A fitted model's guesses for known or invented materials (not first-principles results):

compound & space group & theory & remark & result \\
\hline
Cu₂LiSr & P4/mbm & ML-DFT (r2SCAN) & - & ωp 4.65 eV \\
Pd₃Pb contact on Si(001), with interfacial P & - & ML-r2SCAN with HSE06 band edges & this method failed a lab check & electron barrier height 0.49 eV \\
amorphous tin aluminum zinc indium oxide (Sn₀.₇Al₀.₁₄Zn₀.₁In₀.₀₆O₁.₈) & - & ML-r2SCAN+rVV10 & a learned potential made the glass & volumetric mass density 6.20 g/cm³ \\
Ni(111) on top of SrF₂(110) (fluorite structure) & - & ML-r2SCAN+rVV10 with HSE06 band edges & - & electron barrier height 3.96 eV \\